Q: What does ML-r2SCAN give for glassy Fe73Si15B12 (remark: a learned potential made the glass)?
A: The formation energy per atom (E_form) is 0.0 eV atom⁻¹.

Q: What does ML-r2SCAN+rVV10 give for amorphous Sb10Si9Se77Bi4 (remark: a learned potential made the glass)?
A: The formation energy per atom (E_form) is -0.1 eV atom⁻¹.

Q: What does ML-r2SCAN+rVV10 give for 38.4In2O3–21.6Al2O3–25.6SnO2–14.4ZnO glass (mol%) (remark: a learned potential made the glass)?
A: The formation energy per atom (E_form) is -2.1 eV atom⁻¹.

Q: What does ML-r2SCAN+rVV10 give for 75HfO2–13.6La2O3–11.4SiO2 glass (mol%) (remark: a learned potential made the glass)?
A: The formation energy per atom (E_form) is -3.7 eV atom⁻¹.